Within ML-HSE06 with spin–orbit coupling, the interface of GaP₀.₃₇₅As₀.₆₂₅ with GaAs₀.₅P₀.₃₇₅Sb₀.₁₂₅ (substrate: GaAs(001)) (remark: this method failed a lab check) is found to have a conduction-band edge of the second layer above that of the first layer of -0.03 eV.
amorphous Ge32Ga7S43Se18 was studied in an ML model of a learned potential, where its ρ equals 3.52 g/cm³.
tetragonal IrO₂(100) on top of GaSe(0001) (P6̄m2) was studied in ML-r²SCAN+rVV10 with HSE06 band edges (remark: this method failed a lab check), where its barrier height Φ_Bn equals 1.70 eV.
BaSi on AlGaN₂(101̄0) was studied in ML-r²SCAN with HSE06 band edges (remark: this method failed a lab check), where its barrier height Φ_Bn equals 1.68 eV.
Te2SeO7 (Pmn21) was studied in ML-DFT (r2SCAN), where its electronic dielectric constant equals 4.02.
tetragonal Ta₂Si(211) on top of tetragonal Ca₄P₂O(001) was studied in ML-r²SCAN+rVV10 with HSE06 band edges (remark: this method failed a lab check), where its barrier height Φ_Bn equals 0.19 eV.
Y₂Zn₄Te₃Se₄ (Cc, #9) was studied in ML-hybrid DFT (HSE06), where its estimated E_g equals 2.11 eV.
Within ML-DFT (r2SCAN), a (0 1 0)-oriented Sb₂Te₅ surface (P2₁2₁2, #18) is found to have an ionization energy of 4.96 eV.